iron tetraphosphide (P2$_1$/c), substitutional germanium impurity at the phosphorus site by ML-r2SCAN with HSE06 band edges (remark: further charges may be stable) => (0/-) CTL above the VBM 0.8 eV
SrS(100) [Fm-3m]/Nd$_2$S$_3$(100) [Pnma] by ML-r2SCAN+rVV10 with HSE06 band edges (remark: 4f levels left out) => valence band discontinuity ΔE$_v$ (positive if higher in the film) 0.1 eV
MnCrSnO$_6$ (manganese chromium tin oxide) (P4$_2$nm) by ML-r2SCAN+U => effective mass of holes 3 m_0
As$_8$S$_9$ (P2/c), oxygen in an interstitial position by an ML model of the study of a defect (r2SCAN+rVV10, against HSE06's band edges) (remark: further charges may be stable) => formation energy of the defect with the Fermi level at mid-gap, under growth conditions that favour it 0.9 eV
Pt-Cu-Ga compound Pt$_5$Cu$_4$Ga (Pmmm), (011) surface by ML-r2SCAN meta-GGA => E$_{vac}$ − E$_F$ 5.0 eV
Ag(001)/NaCl(110) (rock salt type) by ML-r2SCAN+rVV10 (remark: this method failed a lab check) => work of separation (WoS) 0.5 J m-2
TiSnBr6 (R-3), (01-12) surface by ML-r2SCAN+rVV10 => VBM depth below vacuum 6.5 eV
SrBiO$_2$Br (P3m1) by ML-HSE06 hybrid DFT => predicted band-gap energy 4.1 eV